Surrogate-model predictions for possibly hypothetical materials (not simulated directly):

Formula & Space group & System & Theory & Remark & Result \\
\hline
TmIn$_{3}$FePt$_{3}$ & I4, tetragonal & (100) surface & ML-r2SCAN & - & WF 4.22 eV \\
Si$_{3}$O$_{3}$N$_{2}$ & Ima2, orthorhombic & (010) surface & ML-r2SCAN & - & surface energy σ 2.25 J/m^2 \\
amorphous NiSc (atomic ratio Ni:Sc = 68:32, 2.563 g/cm3) & - & - & ML-r2SCAN+rVV10 & a learned potential made the glass & E 120 GPa \\
amorphous GeSiTeS (atomic ratio Ge:Si:Te:S = 4:18:60:18) & - & - & ML-HSE06 & a learned potential made the glass & estimated gap without tail states 1.63 eV \\
YSe3 & P21/m & (001) surface & ML-r2SCAN+rVV10 & - & WF 5.95 eV \\
TlCoNpS$_{3}$ & Cmcm, orthorhombic & at 300 K & ML-r2SCAN & - & isotopically pure lattice thermal conductivity 1.21 W/(m·K) \\
Y6TiI10 & P-1 & (101) surface, from the bulk band edges & ML-r2SCAN+rVV10 & - & E$_{vac}$ − E$_{VBM}$ 3.84 eV \\
amorphous Ta$_{9.7}$Al$_{9}$Y$_{7.9}$Hf$_{7.9}$O$_{65.5}$ & - & - & ML-r2SCAN+rVV10 & a learned potential made the glass & mass density ρ$_{m}$ 6.82 g/cc \\
BAs(110) (zinc blende structure) with a Sb(0001) overlayer & - & - & ML-r2SCAN+rVV10 with HSE06 band edges & - & barrier height Φ$_{Bn}$ 1.29 eV \\
amorphous Al$_{24.6}$B$_{13.5}$Zr$_{1.6}$O$_{60.3}$ & - & - & ML-r2SCAN with HSE06's shift & a learned potential made the glass; this method failed a lab check & estimated Tauc-plot optical bandgap 5.85 eV \\
neodymium copper oxide (Nd$_{2}$CuO$_{4}$) & I4/mmm, tetragonal & - & ML-r2SCAN & without LO-TO splitting & ω$_{max}$(Γ) 560 cm-1 \\
Al$_{3}$Ge$_{2}$ & P4/mbm, tetragonal & (110) surface & ML-r2SCAN+rVV10 & - & surface energy σ 0.81 J/m^2 \\
Cu3Au(111) on MoB(112) (α-MoB structure) & - & - & ML-r2SCAN+rVV10 & this method failed a lab check & work of separation 3.24 J/m^2 \\
Sr$_{2}$CdBr$_{6}$ & P$\bar{3}$, trigonal & - & ML-HSE06 & - & estimated E$_{g}$ 4.24 eV \\
Al$_{4}$TiO$_{8}$ & C2/m, monoclinic & aluminum-on-titanium antisite defect & ML-DD-RSH-CAM & further charges may be stable & (0/-) level relative to the valence band maximum 2.59 eV \\
solid solution of ruthenium in palladium at a temperature of 550 K & - & - & ML-r2SCAN & - & Gibbs energy of GB segregation -0.17 eV \\
Y$_{6}$Al$_{2}$CH & Fm$\bar{3}$m, cubic & (110) surface & ML-r2SCAN & - & WF 2.86 eV \\
GaAl$_{3}$Sb$_{4}$ & P$\bar{4}$3m, cubic & at 300 K & ML-r2SCAN+rVV10 & - & isotopically pure lattice thermal conductivity 42 W/(m·K) \\
Ca$_{3}$Pr$_{6}$ZnNi$_{2}$O$_{15}$ & P$\bar{1}$, triclinic & (010) surface, from the bulk band edges & ML-HSE06 & 4f levels left out & E$_{vac}$ − E$_{VBM}$ 5.10 eV \\
Y$_{3}$Ti$_{2}$Ga$_{10}$Cu$_{3}$Ir$_{6}$ & Cmcm, orthorhombic & neutral copper vacancy, Cu-rich & ML-r2SCAN & - & energy of formation 0.86 eV \\
La3GeC & Cmcm & (001) surface & ML-r2SCAN & - & WF 2.41 eV \\
Y$_{3}$Hf$_{4}$N$_{8}$ & C2/m, monoclinic & - & ML-r2SCAN & - & bulk modulus B 200 GPa \\
NiMg$_{7}$O$_{8}$ & P3m1, trigonal & - & ML-HSE06 with spin-orbit coupling where it matters, over all directions & - & electron band mass 8.5 m_e \\
Al3Bi2Zn2Sc2S5 & I4/mmm & (101) surface & ML-r2SCAN & - & WF 4.14 eV \\